Hg5As7 / ML-estimated point of fusion / 510 K
Correction: the ML-estimated melting point of AsCl5 is 260 K.